Task: estimate the ML-r2SCAN meta-GGA result for a (001)-oriented surface of monoclinic Sr₈Mg₈PbO₄(AsO₄)₇F₈ (C2).
Answer: surface energy 0.95 J/m^2

Q: What does ML-r2SCAN meta-GGA give for trigonal Be₃AlAsTe₃ (P3m1) (remark: without LO-TO splitting)?
A: The ω_max(Γ) is 528 cm^-1.

Q: What does ML-r²SCAN+rVV10 give for the VB(101)/Pd(111) interface (remark: this method failed a lab check)?
A: The interfacial cleavage energy is 4.32 J/m^2.

Task: estimate the ML-RPBE result for a (10-10)-oriented surface of hexagonal Fe₃Sn (P6₃/mmc).
Answer: E_ads(N) from RPBE -0.35 eV

Task: estimate the ML-r²SCAN+rVV10 result for glassy Sn₂₂Si₇₈ (remark: a learned potential made the glass).
Answer: Young's modulus E 86 GPa

Task: estimate the ML-r²SCAN+rVV10 with HSE06 band edges result for Im-3m Na(110) on Ia-3 In2O3(110) (remark: this method failed a lab check).
Answer: Schottky barrier height for electrons -0.42 eV

Task: estimate the ML-r2SCAN meta-GGA result for triclinic K₄Bi₂O₅ (P-1).
Answer: bulk modulus 27.8 GPa

Q: What does ML-HSE06 + spin-orbit coupling give for the Al₀.₇₅Ga₀.₂₅As₀.₅₆₂₅P₀.₄₃₇₅/InP₀.₈₇₅As₀.₁₂₅ heterojunction on a (001) GaP substrate (remark: this method failed a lab check)?
A: The valence band offset E_v(Al₀.₇₅Ga₀.₂₅As₀.₅₆₂₅P₀.₄₃₇₅) − E_v(InAs₀.₁₂₅P₀.₈₇₅) is -0.47 eV.

Task: estimate the ML-HSE06 hybrid DFT result for a S vacancy defect in tetragonal MnV₂NiS₅ (P4₂/m) (remark: further charges may be stable).
Answer: (0/+1) donor level above the valence band 0.76 eV

Q: What does ML-r2SCAN meta-GGA give for tetragonal Sr₂MnZn₂As₂O₂ (I4/mmm)?
A: The direction-averaged coefficient of linear thermal expansion (CLTE) at room temperature is 16.0 ×10⁻⁶ K⁻¹.

Task: estimate the ML-r²SCAN+rVV10 result for Cs2WO(O2)F4 (Cc).
Answer: predicted bandgap energy 3.69 eV

Task: estimate the ML-r2SCAN meta-GGA result for a (112)-oriented surface of triclinic Sc₄Ti₃O₁₂ (P-1).
Answer: ionization potential (IP) 6.95 eV

Q: What does ML-r2SCAN meta-GGA give for the dilute limit of Si doping in alpha-W?
A: The heat of solution with respect to the pure elemental solute is 0.53 eV.

Task: estimate the ML-r2SCAN meta-GGA result for the (01-13) surface of In2NbH7 (P-3m1).
Answer: vacuum work function 4.02 eV

Task: estimate the ML-HSE06 hybrid DFT result for the (11-1) surface of CsLiCeSe3 (P21/m) (from the bulk band edges).
Answer: ionization potential (IP) 5.23 eV

Task: estimate the ML-r2SCAN meta-GGA result for the (0001) surface of Ca2IrSi (P63/mmc).
Answer: vacuum work function 2.62 eV

Task: estimate the ML-HSE06 hybrid DFT result for hexagonal Eu₄OCl₆ (P6₃mc).
Answer: optical dielectric constant 3.36

Q: What does an ML model of the study of a defect (r²SCAN+rVV10, against HSE06's band edges) give for Cl on F's site in SrCa3B2N4F2 (P63/m) (remark: further charges may be stable)?
A: The defect formation energy (DFE) with E_F at the center of the band gap, under defect-favoring growth conditions is 1.40 eV.

Q: What does ML-r²SCAN+rVV10 with HSE06 band edges give for a Cd vacancy defect in triclinic ordered Ag₂CdSn₀.₂₅Si₀.₇₅S₄ (P1) (remark: further charges may be stable)?
A: The (-1/0) acceptor level above the valence band is 0.39 eV.

Task: estimate the ML-HSE06 hybrid DFT result for a (010)-oriented surface of orthorhombic Ba(VO)₂(SO₄)₂ (Fdd2) (from the bulk band edges).
Answer: ionization potential (IP) 7.51 eV

Task: estimate the ML-r²SCAN with hybrid band edges result for the Hf₀.₇Ta₀.₃O₂.₁₅/InAs insulator-semiconductor interface (remark: a learned potential made the glass; this method failed a lab check).
Answer: conduction band offset (CBO, barrier for electrons) 3.09 eV

Q: What does ML-r2SCAN meta-GGA give for tetragonal Ba₂Ni₃PdSn₄ (P-4m2)?
A: The intraband plasma frequency is 3.96 eV.

Task: estimate the ML-r²SCAN+rVV10 result for cubic ScAl₃(111)/brownmillerite-type Ca₂Al₂O₅(010) (remark: this method failed a lab check).
Answer: work of separation (WoS) 1.47 J/m^2

Q: What does an ML model of a dielectric-dependent hybrid + spin-orbit coupling give for the SrHfO₃/YScO₃ heterojunction on a (001) KNbO₃ substrate (remark: this method failed a lab check)?
A: The conduction band offset E_c(YScO₃) − E_c(SrHfO₃) is 0.80 eV.

Q: What does ML-HSE06 on a learned potential's paths give for v_N migration in rhombohedral GdBN₂ (R-3c) (ion charge: -3, path: the easiest)?
A: The migration barrier is 1.48 eV.

Q: What does ML-r²SCAN and HSE06 give for orthorhombic ErCu₃O₂(WO₃)₂Br (Pmmn)?
A: The ε_s is 17.4.

Task: estimate the ML-r²SCAN+U result for trigonal ordered K₁.₅Na₀.₅Ni₂Si₂O₇ (P312).
Answer: formation energy -2.33 eV/atom

Q: What does ML-r²SCAN+rVV10 give for amorphous Ti41Ba27Hf21Si11 oxide (remark: a learned potential made the glass)?
A: The Young's modulus E is 79 GPa.

Q: What does ML-r²SCAN with HSE06 band edges give for the ZrZn–SiGe(110) interface (remark: this method failed a lab check)?
A: The Schottky barrier height for electrons is 0.53 eV.

Task: estimate the ML-r2SCAN meta-GGA result for trigonal Ca₈Zn₂Cu₃Si₉Ag (P3m1).
Answer: intraband plasma frequency 3.07 eV

Q: What does ML-r²SCAN+rVV10 with HSE06 band edges give for the ZnAl₂O₄(001)/NiAl(110) interface?
A: The Schottky barrier height for electrons is 2.34 eV.

Q: What does ML-r²SCAN+rVV10 give for WSe₂ monolayer supported on Sb(0001)?
A: The unrelaxed work of separation W_sep is 0.26 J/m^2.